Task: estimate the ML-r²SCAN result for the Nb3Be/amorphous Al2O3 interface (remark: a learned potential made the glass; this method failed a lab check).
Answer: eWF 3.89 eV

Q: What does ML-r²SCAN give for LaTc on amorphous ZrO2 (remark: a learned potential made the glass; this method failed a lab check)?
A: The eWF is 3.55 eV.

Q: What does ML-r²SCAN give for the Sr3Nb/amorphous ZrO2 interface, with 4.5 O/nm² at the interface (remark: a learned potential made the glass; this method failed a lab check)?
A: The eWF is 3.48 eV.

Q: What does ML-r²SCAN give for the MoTl/amorphous Al2O3 interface (remark: a learned potential made the glass; this method failed a lab check)?
A: The eWF is 3.96 eV.

Task: estimate the ML-r²SCAN result for the crystalline MoTi/amorphous Al2O3 interface, with 7 O/nm² at the interface (remark: a learned potential made the glass; this method failed a lab check).
Answer: eWF 4.19 eV

Task: estimate the ML-r²SCAN result for the crystalline HfReN2/amorphous Al2O3 interface, with 7 O/nm² at the interface (remark: a learned potential made the glass; this method failed a lab check).
Answer: eWF 5.15 eV

Q: What does ML-r²SCAN give for crystalline MoV on amorphous SiO2 (remark: a learned potential made the glass; this method failed a lab check)?
A: The eWF is 4.09 eV.

Task: estimate the ML-r²SCAN result for the crystalline Ta3HfN4/amorphous HfO2 interface (remark: a learned potential made the glass; this method failed a lab check).
Answer: eWF 4.45 eV